tetragonal MnGa₆Ti [P4/mmm] was studied in ML-r2SCAN meta-GGA, where its ρλ along the worst axis equals 21.0 ×10⁻¹⁶ Ω m².
KVP2O7 [P21/c] was studied in ML-r2SCAN+U shifted to the HSE06 gap, where its limiting efficiency of a 0.5-micrometre-thick solar cell based on the direct absorption spectrum equals 1.0 %.
tetragonal Pb₄Ga₄SnS₁₂ [P4̄2₁c] was studied in ML-r2SCAN meta-GGA, where its cohesive energy with SOC equals 3.35 eV per atom.
Within ML-r2SCAN+U, triclinic Sr₃LaMn₂W₂F₁₂ [P1] is found to have a longitudinal speed of sound of 4.30 km s⁻¹.
Within ML-r2SCAN+rVV10, SrIn3Si3 [P21/m] is found to have a cohesive energy with SOC of 3.53 eV per atom.
trigonal NdNaSrF₆ [P312] was studied in ML-r2SCAN meta-GGA, where its mh (∥ ab) equals 14.8 m₀.
monoclinic Ca₂Si₅N₈ [Cc] was studied in ML-r2SCAN meta-GGA, where its maximum effective transverse piezoelectric coefficient e31,f equals 0.178 C/m2.
orthorhombic Sc₆Zn₅P [Imma] was studied in ML-r2SCAN meta-GGA, where its spectral width of the hyperbolic regime equals 0.000 eV.
orthorhombic SbAsS₃ [Pnma] was studied in ML-r2SCAN+rVV10 and r2SCAN, where its sum of IR intensities equals 4017 km/mol.
Within ML-r2SCAN meta-GGA, tetragonal ZrAg₉Bi₂ [I4mm] is found to have a ρλ along the worst axis of 32.4 ×10⁻¹⁶ Ω m².
Within ML-r2SCAN meta-GGA, monoclinic La₃CuIn [C2/m] is found to have an ε2 at 5 eV excluding the intraband (Drude) term of 5.64.
Within ML-r2SCAN+rVV10, amorphous zirconium yttrium oxynitride (Y/(Zr+Y) = 0.36, N/(N+O) = 0.19) (remark: a learned potential made the glass) is found to have a mean cation coordination number of 6.17.
monoclinic CoBaF₅ [C2/c] was studied in ML-r2SCAN+U, where its DOS-weighted average phonon frequency ωav equals 242 1/cm.
monoclinic AgCdGaSe₃ [Cm] was studied in ML-r2SCAN+rVV10, where its predicted dE_g/d ln V equals -2.40 eV.
BaZr3Al [P21/m] was studied in ML-r2SCAN meta-GGA, where its solar absorptivity of the opaque material equals 41.4 %.
La2NiGa8 [P4/mmm] was studied in ML-r2SCAN meta-GGA, where its reflectivity (450 nm) equals 67.0 %.